A fitted model's guesses for materials that may not exist (not first-principles results)

At the ML-r2SCAN+rVV10 with HSE06 band edges level, orthorhombic CrB (111)/orthorhombic GeS (100) (remark: this method failed a lab check) shows an electron barrier of 0.71 eV.